To the reader: each result here is what a machine-learned model estimates the named functional would give, not a calculation or measurement. Some random noise has been added.

If you need the relaxed work of separation (impurity left on the energetically preferred surface) for Tl(0001) bonded to ζ-Fe2N-type W2C(111) with 8.2 atoms of H per square nanometre in between (remark: not checked against measurements), estimated r2SCAN gives about 0.9 J/m².
As for Sn(100) in contact with LiF(001) (rock salt structure) across an interface containing 4.2 atoms of H per square nanometre (remark: this method failed a lab check: a work of adhesion's change between two substrates), the relaxed adhesion energy (work per area to split the interface, minimized over which surface keeps the impurity) with estimated r2SCAN+rVV10 comes out at about 0.3 J/m2.
Estimated work of separation after relaxation for Sb(0001) on ZnO(10-10) (wurtzite structure) with a sheet density of 9.0e14 S atoms per cm² where the two meet (remark: this method failed a lab check: a work of adhesion's change between two substrates) (estimated r2SCAN+rVV10): 0.7 J/m2.
Going by estimated r2SCAN, the impurity-modified work of separation for the Sn(100)/Li2O(111) (antifluorite structure) boundary decorated with C impurities at 1.4e15 cm⁻² (remark: not checked against measurements) should be about 0.14 J/m2.
For the Au(111)/rutile-type SnO2(101) stack with 1.8 atoms/nm² of N between the layers (remark: this method failed a lab check: a work of adhesion's change between two substrates), estimated r2SCAN+rVV10 gives the relaxed film-substrate work of separation as about 1.2 J/m².
